Estimates, from a fitted model

# ML-estimated C_44 [gigapascals]; ML-estimated bulk modulus [gigapascals]; ML-estimated volume per atom [Å³ per atom]; ML-estimated thermal conductivity [W/m·K]
Rb0.96Cs0.04I = 2.91, 11.2, 49.6, 1.64
SbBr5 = 5.0, 7.8, 36.6, 0.79
DyGaCo = 53, 90, 18.02, 6.9
Pd0.61H0.39 = 65, 175, 9.71, 37.4
FeIrNi = 138, 218, 12.57, 33.6
MgHN0.95C0.05 = 22.4, 44.8, 11.47, 7.7
AlCu2F = 43.4, 103, 12.15, 55
Mg0.01Ca0.01Mn0.98Rh0.15CO2.85 = 40.4, 109, 10.72, 3.67
ScAsO4 = 78, 175, 11.30, 9.3
Rb4NdI6Cl = 4.88, 12.1, 45.6, 0.479
K3AlBAs3 = 8.0, 20.5, 28.4, 1.77
Yb3Ga5O12 = 91, 179, 11.39, 5.9
Cs3Cd2Br7 = 5.5, 16.1, 36.3, 0.447
AgRbI2 = 4.15, 14.6, 39.1, 0.329
Ni0.94Pd0.06 = 122, 186, 11.17, 145
Hf3Ni = 47.9, 120, 19.25, 6.8